Neural-network predictions for known or invented materials (not first-principles results)

We ran ML-DFT (r2SCAN) on VIrHo2 in Fm-3m and found that its C11 is 159 GPa.